Values estimated by a neural network for real and hypothetical materials:

We ran an ML model of the study of adsorption in HSE06+D4 (starting from r²SCAN+rVV10's structures) on the (001) facet of Pd7Fe2 (No. 69) and found that its ΔE_ads of H (HSE06-D4) is -0.58 eV.

We ran ML-RPBE on the (111) facet of Ir2Sr2O7 (No. 227) and found that its ΔE_O (RPBE) is 1.64 eV.

When the (110) facet of GaZnHf2 (No. 225) is calculated with ML-RPBE, the RPBE Ead(CH3) is 0.06 eV.

When the (100) facet of SnPdGdLi (No. 216) is calculated with an ML model of the study of adsorption in HSE06+D4 (starting from r²SCAN's structures), the ΔE_ads of S (HSE06-D4) is -2.67 eV.

When the (001) facet of Au2TbLa2As4 (No. 12) is calculated with an ML model of the study of adsorption in HSE06+D4 (starting from r²SCAN's structures), the ΔE_ads of H (HSE06-D4) is -0.22 eV.

We ran ML-RPBE on the (112) surface of Ti8N5 (P-4m2) and found that its RPBE Ead(OH) is -2.04 eV.

We ran ML-RPBE on the (111) facet of L12 In3Tm and found that its RPBE Ead(CO) is -0.72 eV.

We ran an ML model of the study of adsorption in HSE06 (starting from r²SCAN+rVV10's structures) on the (0001) surface of BeAlSbTe (R3m) and found that its oxygen adsorption energy calculated with the HSE06 hybrid functional is -0.24 eV.

We ran ML-r2SCAN on the (101) facet of PtSn2In4Li (No. 28) and found that its ΔE_H2O* (r2SCAN) is -0.61 eV.

We ran an ML model of the study of adsorption in HSE06 (starting from r²SCAN's structures) on the (110) surface of SiZrPo4 (P2/c) and found that its oxygen adsorption energy calculated with the HSE06 hybrid functional is 0.01 eV.

When the (021) surface of Sc4Ge3Se (Cmcm) is calculated with ML-RPBE, the ΔE_S (RPBE) is -1.70 eV.

We ran ML-RPBE on the (120) surface of CrRh4Zn3 (Pmmm) and found that its ΔE_N (RPBE) is -0.36 eV.

We ran ML-r2SCAN on the (121) facet of Pd4Mo (No. 87) and found that its O adsorption energy (r2SCAN) is -0.85 eV.

We ran ML-RPBE on the (131) facet of Rh13Fe3 (No. 38) and found that its ΔE_H (RPBE) is -0.50 eV.

When the (001) facet of Y6BaK4S12 (No. 12) is calculated with an ML model of the study of adsorption in HSE06 (starting from r²SCAN+rVV10's structures), the sulfur adsorption energy calculated with the HSE06 hybrid functional is 0.28 eV.

We ran ML-r2SCAN on the (100) facet of Al3Zr2C4 (No. 83) and found that its S adsorption energy (r2SCAN) is -2.53 eV.

When the (101) surface of Sr2RuAuN (P4/mmm) is calculated with ML-r2SCAN, the H adsorption energy (r2SCAN) is -0.65 eV.

We ran ML-RPBE on the (11-23) surface of PdTl (P63/mmc) and found that its ΔE_S (RPBE) is -0.29 eV.

We ran ML-r2SCAN on the (100) facet of Be3Pt (No. 139) and found that its ΔE_OH* (r2SCAN) is -1.98 eV.

We ran ML-RPBE on the (102) surface of LaCr4Zn8 (Pmmm) and found that its ΔE_H (RPBE) is -0.45 eV.

When the (101) surface of BaNiHfS3 (Cmcm) is calculated with ML-BEEF-vdW, on RPBE's structures, the H adsorption energy (BEEF-vdW) is -0.11 eV.

When the (112) surface of Ni5InP (P4/mmm) is calculated with ML-r2SCAN, the S adsorption energy (r2SCAN) is -2.27 eV.

We ran ML-r2SCAN on the (10-17) facet of Ga2Mg5C3 (No. 166) and found that its S adsorption energy (r2SCAN) is -2.17 eV.

When the (411) facet of TiSc2N3 (No. 139) is calculated with ML-RPBE, the ΔE_O (RPBE) is -0.05 eV.